Values estimated by a neural network for known or invented materials (not simulated directly).

Within ML-r²SCAN, LaCu4Au8 (Cmcm, #63) is found to have a density of states at the Fermi level with spin-orbit coupling of 0.312 per eV per atom.
SrPt4In2 (P42/mnm, #136) was studied in ML-r²SCAN, where its density of states at the Fermi level with spin-orbit coupling equals 0.428 per eV per atom.